# Properties predicted by machine learning for materials that may not exist (not first-principles results)

ML-DFT-r2SCAN run on BaGaMgZn (No. 160) finished: imaginary part of the relative permittivity at 633 nm = 14.6
ML-DFT-r2SCAN run on CrMn2Rh9 (No. 123) finished: imaginary part of the relative permittivity at 633 nm = 33.2
ML-DFT-r2SCAN run on Ir5La2Ru (No. 164) finished: imaginary part of the relative permittivity at 633 nm = 32.1
ML-r²SCAN+rVV10 run on As3Ba3Pd2 (No. 63) finished: imaginary part of the relative permittivity at 633 nm = 10.5